Learned estimates of DFT results for materials that may not exist (not first-principles results).

Formula & Method & Remark & Electron barrier [eV] \\
\hline
Fm-3m Au(100) on Pm-3m LaAlO3(110), fit 2 & ML-r2SCAN+rVV10 with HSE06 band edges & this method failed a lab check & 1.73 \\